Estimated by a model fitted to DFT

With estimated r2SCAN, we obtain for O-site P with an adjacent O vacancy, q = +3 in α-Al2O3 a hopping barrier for long-range diffusion of 2.38 eV.
With ML-predicted HSE06, we obtain for N migration by the vacancy mechanism in HfO2 [Pca21] (polar orthorhombic, on O's site, paired with a vacancy of O, charge 0) a rate-limiting migration barrier of 2.15 eV.